Estimates, from a fitted model

# ML-estimated heat of formation [eV/atom]; ML-estimated linear thermal expansivity [×10⁻⁶ K⁻¹]; ML-estimated Vickers hardness [HV]; ML-estimated melting temperature [K]; ML-estimated Debye temperature Θ_D [K]
GdCo₀.₉Mn₀.₁O₂.₉₆₈ is -2.62, 9.6, 1100, 1942, 447
NbNd₃Se₇ is -1.72, 13.7, 320, 1704, 235
Cs₃HS₂O₈ is -1.94, 34.9, 130, 817, 206
NdH₃Se₃ is -0.85, 17.8, 160, 743, 207
Fe₂La is 0.00, 10.6, 340, 1260, 223
CuAl₂Pt (space group Cmcm) is -0.68, 13.0, 660, 1446, 372
NaBrO₂F₂ is -1.10, 43.1, 110, 478, 253
GaHS₂ is -0.68, 10.3, 310, 849, 306
SnAg is -0.01, 19.1, 110, 625, 187
Sc₂CBr₂ is -1.55, 14.9, 400, 1463, 310
Zn₂MgNaClO₇ is -1.53, 19.9, 320, 1013, 400
NaCu2AsO5 is -1.36, 11.3, 450, 1235, 379
Ir0.6298Rh0.0402S2 is -0.47, 8.1, 1000, 1442, 386
BaY2F8 is -4.40, 16.5, 260, 1346, 359
Fe₃La is 0.00, 10.9, 400, 1385, 251
Au₄Mg is -0.28, 17.7, 240, 1228, 183
La2B2SO5 is -3.13, 11.2, 539, 1615, 342
SrScFeAg2O5 is -2.10, 9.6, 551, 1597, 348
CrIn6O12 is -1.84, 10.8, 758, 1556, 405
Ge₂N₃ is -0.17, 4.1, 2100, 1678, 653
LiGaH4 (space group I41/a) is -0.15, 33.1, 140, 348, 317
PrH3 is -0.60, 14.5, 575, 1357, 392
Cl₃In is -1.40, 29.6, 69, 681, 166
CaPO₂ is -2.65, 15.0, 543, 1364, 440